Pb4LuSb3O13 [R3m] was studied in ML-r2SCAN, where its ε_inf equals 5.11.